Machine-learning estimates, not calculations

| Compound | Symmetry | Case | Functional | Binding energy E<sub>b</sub> (Fermi energy at the valence band edge, positive = bound) [eV] |
|---|---|---|---|---|
| cubic BAs | F-43m | As on B's site next to interstitial Cl | ML-estimated hybrid DFT (HSE06) | -0.5 |